Estimates, from a fitted model

Parameter used for Cs2SnGe0.99C0.01Br6 — ML-estimated band gap: 1.7 eV
The ML-estimated volume per atom of KTmSe2 (room temperature) is 29 Å³.
HfO1.46Se0.54 features an ML-estimated band gap of 3.76 eV.
Using ScSi4Rh3 (P63/m)? Its ML-estimated out-of-plane lattice constant is 0.519 nm.
Students should remember that CsPb2I5 has an ML-estimated melting point of 771 K.
Rb3TbI6, ML-estimated melting temperature: 852 K (RT)
% Si3C12I10O7: ML-estimated Debye characteristic temperature = 141 K
Moreover, Zn2GaSn2Sb4P has an ML-estimated elastic stiffness c_44 of 23.8 GPa.
K2O5 features an ML-estimated formation enthalpy of -0.83 eV/atom.
We note that CaEu3Fe6Se10 has an ML-estimated Debye temperature of 168 K.
Lab notebook, p. 12: Ir3I8, ML-estimated forbidden gap = 1.8 eV
In addition, the ML-estimated highest phonon frequency ω_max of Y6B8O49 (P-1, triclinic) is 54.4 THz.